Estimates from a network trained on simulations for real and hypothetical materials (not simulated directly):

Formula, Method, Remark, Valence-band edge of La0.5Bi0.5Al0.75Sc0.25O3 above that of Ba0.5Sr0.5TiO3 [eV]
interface of La0.5Bi0.5Al0.75Sc0.25O3 with Sr0.5Ba0.5TiO3 on a (001) AgNbO3 substrate, an ML model of a dielectric-dependent hybrid + spin-orbit coupling, this method failed a lab check, 0.16